A machine-learned model estimated all of the following values to approximate the stated functional; they are not calculations or measurements. Some random noise has been added.

If you need the best-site segregation energy for interstitial Zr at the Si(001) face beneath a layer of CuTe (remark: an idealized interface), ML-r2SCAN gives -3.44 eV.
The predicted segregation energy (minimum dopant energy over interface sites minus its energy within the semiconductor) for the Te-on-Si substitution at the RhSi (FeSi type)/Si(110) interface (remark: an idealized interface), using ML-r2SCAN, is about -1.95 eV.
Entry for the Zr5Si3/Ge(110) heterointerface hosting an extra Zr atom between lattice sites (remark: an idealized interface): ML-r2SCAN segregation energy (negative when the best interface site is more stable than a site inside the semiconductor) = -3.04 eV.
In this work, the segregation energy per dopant atom for a single Na interstitial at an interface site in the BaSi6 (relaxed from COD 8103027)/Si(001) stack (remark: an idealized interface) at the ML-r2SCAN level is -2.1 eV.
Next is the Na_i defect at the plane of contact between PtGa2 (fluorite type) and SiGe(110) (remark: an idealized interface), where ML-r2SCAN puts the interface segregation energy (referenced to the dopant inside the semiconductor, negative if the best interface site attracts it) at -1.70 eV.
For the energy of segregation (dopant at the optimal interface site minus dopant in the semiconductor) for substitutional Sn at an interface site in the Ti5Si3 (Mn5Si3 type)/SiGe(001) stack (remark: an idealized interface), the ML-r2SCAN value is -0.3 eV.
System: a substitutional C atom at the buried interface of a-Zr0.8Sc0.2O1.9-covered Ge(001) (remark: an idealized interface; a learned potential made the glass); functional: ML-r2SCAN; interface segregation energy (lowest-energy interface site minus semiconductor bulk site): about -1.2 eV.
